| Formula | Symmetry | Method | Result |
|---|---|---|---|
| La2GaAs3RhAu3 | P3m1, No. 156 | ML-r²SCAN | ε″ (interband, 0.75 eV) 31.6 |
| Hf2Cu7Si2AgAs2 | P4/nmm, No. 129 | ML-r²SCAN | net magnetic moment μ 0.000 Bohr magnetons per atom |
| SrSbAsO6 | P312, No. 149 | ML-r²SCAN | electron effective mass along c 0.56 m_e |
| La2HfAg3Zn4 | P-4m2, No. 115 | ML-r²SCAN | ε″ (interband, 1.5 eV) 23.8 |
| MgZr2Cd | P4mm, No. 99 | ML-r²SCAN | stiffness coefficient c44 58.8 GPa |
| V6Zr5Si | Immm, No. 71 | ML-r²SCAN | E_coh 5.24 eV per atom |
| AgCaCrF6 | P-31c, No. 163 | ML-r²SCAN+U and HSE06 | frequency of the most intense IR-active phonon 462 cm⁻¹ |
| Cs2RbAg | Cm, No. 8 | ML-r²SCAN | net magnetic moment μ 0.001 Bohr magnetons per atom |